Machine-learning estimates, not calculations

We ran estimated r²SCAN+rVV10 on an α-Ga (001)/cubic CsH (100) stack (remark: this method failed a lab check: work of separation) and found that its ideal work of separation is 0.69 J/m^2.
When a hexagonal TaS2 (0001)/hexagonal Pt2Si3 (0001) stack is calculated with estimated r²SCAN+rVV10, the ideal work of separation is 1.38 J/m^2.
When the Sc (0001)/BaO-terminated BaSnO3 (001) interface is calculated with estimated r²SCAN+rVV10 (remark: this method failed a lab check: a work of adhesion's change between two substrates), the ideal work of separation is 1.5 J/m^2.
We ran estimated r²SCAN+rVV10 on a bixbyite-type Pr2O3 (110)/tetragonal Ga2AsP (100) [zincblende (110)] stack and found that its ideal work of separation is 1.54 J/m^2.